- La6Nd3Al9Zn2Rh (space group Cmcm): ML-r²SCAN real part of the dielectric constant at a wavelength of 633 nm -2.0